Estimated by a model fitted to DFT

1. zinc-blende GaAs (F-43m), In on Ga's site next to Sn on Ga's site: estimated HSE complex binding energy (positive means attraction) for n-type limit, E_F = E_c -0.02 eV
2. m-hafnium dioxide, W–Fe defect pair (W_{Hf}–Feᵢ): estimated HSE (remark: shallow levels aren't counted) transition level ε(4+/5+) measured from the VBM 1.28 eV